Machine-learning estimates, not calculations

1. P21/c Co2Al9(001) on F-43m ScPtSb(100): estimated r²SCAN+rVV10 (remark: this method failed a lab check: work of separation) ideal work of separation (W_sep) 2.55 J m⁻²
2. Pt(100) on top of LaPd3(110): estimated r²SCAN+rVV10 ideal work of separation (W_sep) 3.82 J m⁻²
3. I4/mmm Pt2Si(101) on P6322 BaAl2O4(10-10): estimated r²SCAN+rVV10 (remark: this method failed a lab check: work of separation) ideal work of separation (W_sep) 1.15 J m⁻²
4. Fm-3m ScAs(100) on Fm-3m Co(110): estimated r²SCAN+rVV10 ideal work of separation (W_sep) 2.26 J m⁻²
5. Ti3SiC2(0001) on top of Pd(110): estimated r²SCAN+rVV10 ideal work of separation (W_sep) 5.29 J m⁻²
6. SrSn2As2(0001) on top of Mo3Ga(111): estimated r²SCAN+rVV10 ideal work of separation (W_sep) 2.13 J m⁻²
7. PdCoO2(01-12) on top of BaPd(111): estimated r²SCAN+rVV10 ideal work of separation (W_sep) 1.87 J m⁻²
8. ZnTe(110) on top of CuInSe2(101): estimated r²SCAN+rVV10 ideal work of separation (W_sep) 0.34 J m⁻²
9. AlN(10-10) on top of KLaTe2(10-14): estimated r²SCAN+rVV10 ideal work of separation (W_sep) 1.38 J m⁻²
10. Ibam SiSe2(110) on Fm-3m LiCl(100): estimated r²SCAN+rVV10 ideal work of separation (W_sep) 0.18 J m⁻²
11. Fe(111) on top of WN(10-10): estimated r²SCAN+rVV10 ideal work of separation (W_sep) 2.94 J m⁻²
12. I4/mcm V5Si3(100) on P4/nmm InBi(001): estimated r²SCAN+rVV10 ideal work of separation (W_sep) 2.34 J m⁻²
13. Zr(10-11) on top of InGaSb2(001) [zincblende (100)]: estimated r²SCAN+rVV10 (remark: this method failed a lab check: work of separation) ideal work of separation (W_sep) 2.49 J m⁻²
14. YAg(100) on top of Ti8Se3(001): estimated r²SCAN+rVV10 ideal work of separation (W_sep) 2.47 J m⁻²
15. GdAlO3(100) on top of rhombohedral Ga2O3(01-12): estimated r²SCAN+rVV10 ideal work of separation (W_sep) 1.75 J m⁻²
16. LaRh2(110) on top of LuIr2(110): estimated r²SCAN+rVV10 ideal work of separation (W_sep) 4.68 J m⁻²
17. InTaO4(010) on top of TiCoSb(110): estimated r²SCAN+rVV10 ideal work of separation (W_sep) 1.56 J m⁻²
18. CuSe2(010) on top of ZrN(100): estimated r²SCAN+rVV10 ideal work of separation (W_sep) 1.61 J m⁻²
19. ZrSi2(021) on top of Tc(10-11): estimated r²SCAN+rVV10 ideal work of separation (W_sep) 4.58 J m⁻²
20. TbAs(100) on top of Pb(110): estimated r²SCAN+rVV10 ideal work of separation (W_sep) 0.68 J m⁻²
21. Th(100) on top of ScTaO4(110): estimated r²SCAN+rVV10 (remark: this method failed a lab check: work of separation) ideal work of separation (W_sep) 1.36 J m⁻²
22. PdGa(100) on top of TiSi2(111) (Fddd): estimated r²SCAN+rVV10 ideal work of separation (W_sep) 1.99 J m⁻²
23. TiSi(110) on top of Zr2InN(10-10): estimated r²SCAN+rVV10 ideal work of separation (W_sep) 1.68 J m⁻²